{"compound": "La2MgAl4Co2Cu", "space_group": "P4/mmm, tetragonal", "method": "ML-r²SCAN", "intraband plasma frequency [eV]": 2.96}
{"compound": "Pa3Al2", "space_group": "I4/mmm, tetragonal", "method": "ML-r2SCAN+rVV10, from the Fermi surface", "⟨ωp⟩ [eV]": 4.10}
{"compound": "monoclinic Ni3Sn4(100)/rock-salt KI(100)", "method": "ML-r2SCAN+rVV10 with HSE06 band edges", "remark": "this method failed a lab check", "n-type Schottky barrier height [eV]": 1.77}
{"compound": "a-Ga0.11Te0.84Se0.05", "method": "ML-r2SCAN+rVV10", "remark": "a learned potential made the glass", "Young's modulus [GPa]": 20.3}